{"formula": "Sc3In2Cu3", "sg": "Immm", "xc": "ML-r²SCAN", "lowest plasma frequency [eV]": 3.25}
{"formula": "hexagonal ordered Fe3Ga0.5Al0.5", "sg": "P-6m2", "xc": "ML-r²SCAN", "lowest plasma frequency [eV]": 3.81}
{"formula": "tetragonal Ga1 La2 Mg4 Si3", "sg": "P-4m2", "xc": "ML-r²SCAN", "lowest plasma frequency [eV]": 1.60}
{"formula": "monoclinic Ni4 Ru1 Zr3", "sg": "C2/m", "xc": "ML-r²SCAN", "lowest plasma frequency [eV]": 2.86}
{"formula": "hexagonal Dy1 Zn5", "sg": "P63/mmc", "xc": "ML-r²SCAN", "lowest plasma frequency [eV]": 4.35}
{"formula": "orthorhombic Ba2 Ge5 Pd3", "sg": "Ibam", "xc": "ML-r²SCAN", "lowest plasma frequency [eV]": 2.74}
{"formula": "monoclinic ordered Sr0.5Ca0.5SnPt3", "sg": "Pm", "xc": "ML-r²SCAN", "lowest plasma frequency [eV]": 2.68}
{"formula": "rhombohedral Au4 Pt14 Sb7 Sn7 Ta1", "sg": "R-3m", "xc": "ML-r²SCAN", "lowest plasma frequency [eV]": 2.60}